Throughout this document, values are a machine-learned model's estimates of what the named functional would produce, not calculations or measurements. Some random noise has been added.

The surrogate r2SCAN+rVV10 data give the relaxed work of adhesion for Cr(110) deposited over 1.1e15 atoms/cm² of fluorine on α-cristobalite-structured SiO₂(101) (remark: this method failed a lab check: a work of adhesion's change between two substrates) as 0.4 J/m^2.
Going by surrogate r2SCAN meta-GGA, the relaxed separation work (lower of the values for leaving the impurity on the film or on the substrate) for TiN(001) on ε-TaN-structured TaN(10-11) with sulfur impurities at 6.0e14 cm⁻² between them (remark: not checked against measurements) should be about 0.4 J/m^2.
For the Cu₃Au(111)/C49-structured TiSi₂(111) junction incorporating a sheet density of 2.9e14 hydrogen atoms per cm² (remark: this method has passed no lab check, and failed one on pairs that react), the surrogate r2SCAN+rVV10 work of separation after relaxation is 2.3 J/m^2.
If you need the relaxed film-substrate work of separation for the Ni(111)/ZnTiO₃(0001) interface with fluorine at an areal density of 12.0 nm^-2 (remark: not checked against measurements), surrogate r2SCAN meta-GGA gives 0.6 J/m^2.
In surrogate r2SCAN+rVV10, the relaxed work of separation (cost per unit area of detaching the film, with the impurity on the more favourable face) associated with the Hf(0001)/Ta₂C(01-11) junction incorporating sulfur at a coverage of 1 ML (remark: this method has passed no lab check, and failed one on pairs that react) is about 1.8 J/m^2.
With surrogate r2SCAN meta-GGA, the relaxed work of separation (cost per unit area of detaching the film, with the impurity on the more favourable face) for the Ru(0001)/baddeleyite-structured ZrO₂(-111) boundary decorated with 6.8 atoms of chlorine per square nanometre (remark: not checked against measurements) is about 0.1 J/m^2.
Entry for the interface between W(110) and Ta-ended tungsten carbide-structured TaN(0001) containing 12.4 chlorine atoms per square nanometre (remark: not checked against measurements): surrogate r2SCAN meta-GGA relaxed adhesion energy (work per area to split the interface, minimized over which surface keeps the impurity) = 1.2 J/m^2.
Note that the surrogate r2SCAN meta-GGA work of separation for the RuAl(110)/NbB(111) boundary decorated with chlorine at a coverage of 0.80 ML (remark: not checked against measurements) is about 1.1 J/m^2.
With surrogate r2SCAN+rVV10, the work of separation (relaxed, with the impurity staying on whichever surface gives the lower energy) for the Ru(0001)/rutile-structured TiO₂(110) stack with zirconium at 5.2 atoms per nm² between the layers (remark: this method failed a lab check: a work of adhesion's change between two substrates) is 3.1 J/m^2.
Evaluating the relaxed work of separation (cost per unit area of detaching the film, with the impurity on the more favourable face) for Ta(110) bonded to C-ended Ti₃AlC(111) with chlorine at 1.04 monolayer coverage in between (remark: this method has passed no lab check, and failed one on pairs that react) with surrogate r2SCAN+rVV10 gives 2.6 J/m^2.
